Rough figures, taken from calculations and perturbed at random.

At the approximate HSE06 level, the binding energy (positive if they attract) (between neutral defects) for Si(Ga)-Zr(Ga) in beta-Ga2O3 is about -0.3 eV.
The binding energy (positive if they attract) (between neutral defects) obtained with approximate HSE06 for Fe(Ga)-Ga(i) in GaN (gallium nitride) (remark: Fe_Ga–Ga_i(+1) has rearranged away from the named sites) is 3.7 eV.
The approximate HSE06 binding energy (positive if they attract) (between neutral defects) for Ge(Y)-Zr(Y) in cubic Y2O3 is about 2.51 eV.
In approximate HSE06, the binding energy (positive if they attract) (between neutral defects) associated with Ga on Si's site next to Sn on Si's site in alpha-quartz SiO2 (P3221) is 0.51 eV.
If approximate HSE06 is used for Be on Al's site next to Si on Al's site in wurtzite AlN (P63mc), the resulting binding energy (positive if they attract) (between neutral defects) is about 5.20 eV.
Approximate HSE06 predicts the binding energy (positive if they attract) (between neutral defects) for Al on Ge's site next to a vacancy of O in α-quartz GeO2 (P3121) to be 1.31 eV.
For Nb(Hf)-N(i) in monoclinic HfO2 (P21/c, No. 14) (remark: Nb_Hf–N_i can rearrange into a lower defect; N_i can rearrange into a lower defect), the approximate HSE06 binding energy (positive if they attract) (between neutral defects) is about 2.50 eV.
The approximate HSE06 functional places the binding energy (positive if they attract) (between neutral defects) for Ga(Si)-P(Si) in zinc blende SiGe (alloy in an ordered configuration) (remark: Ga_Si–P_Si(0) can rearrange into a lower defect; P_Si(+1) can rearrange into a lower defect) at 1.23 eV.
This section concerns Te(Si)-Zn(Si) in Si, whose binding energy (positive if they attract) (between neutral defects) in approximate HSE06 is 3.32 eV.
When Pt on Si's site next to S on Si's site in diamond cubic Si (Fd-3m) is treated with approximate HSE06, the binding energy (positive if they attract) (between neutral defects) is about 1.33 eV.
Approximate HSE06 predicts the binding energy (positive if they attract) (between neutral defects) for Sc(Hf)-Sr(Hf) in polar orthorhombic HfO2 (Pca21, No. 29) to be about 1.0 eV.
We consider Mg on Ti's site next to Na on Sr's site in tetragonal SrTiO3 (I4/mcm) (remark: sensitive to the host's soft mode; the perfect host can distort, which the reference lacks; the host may rearrange around Mg_Ti–Na_Sr(0); the host may rearrange around Mg_Ti(0)), for which the approximate HSE06 binding energy (positive if they attract) (between neutral defects) is about 0.17 eV.
For Zn(Si)-Cu(i) in Si, the binding energy (positive if they attract) (between neutral defects) expected from approximate HSE06 is about 1.92 eV.
Turning to Al(Zr)-Ta(Zr) in m-ZrO2, the approximate HSE06 binding energy (positive if they attract) (between neutral defects) amounts to about 3.82 eV.
We report the approximate HSE06 binding energy (positive if they attract) (between neutral defects) for Te(P)-Te(P) in GaP (gallium phosphide) (remark: the host may rearrange around Te_P–Te_P(0)) as 0.66 eV.
Within approximate HSE06, the binding energy (positive if they attract) (between neutral defects) for Mg(Al)-V(Al) in theta-Al2O3 (remark: Mg_Al–v_Al can rearrange into a lower defect) comes to 0.1 eV.
For Si(Y)-V(O) in bixbyite Y2O3, the binding energy (positive if they attract) (between neutral defects) at the approximate HSE06 level of theory is 1.1 eV.
With exchange and correlation described by approximate HSE06, the binding energy (positive if they attract) (between neutral defects) for N on S's site next to W on Mo's site in 2H-MoS2 (P63/mmc) is about 0.1 eV.
